compound	space group	theory	worst-axis resistivity scaling figure of merit ρ_0 × λ [×10⁻¹⁶ Ω m²]
ordered RhIn0.5Al0.5	No. 123	ML-r2SCAN+rVV10	16.3
N6SiGe5	No. 65	ML-DFT (r2SCAN)	89